{"formula": "a-C–H (83 at.% C and 17 at.% H, 2.896 g/cc)", "xc": "ML-r2SCAN+rVV10", "remark": "a learned potential made the glass", "formation energy relative to the pure elements [eV per atom]": 0.49}
{"formula": "a-P0.56Ga0.31Ti0.13O2.125", "xc": "ML-r2SCAN+rVV10", "remark": "a learned potential made the glass", "formation energy relative to the pure elements [eV per atom]": -2.45}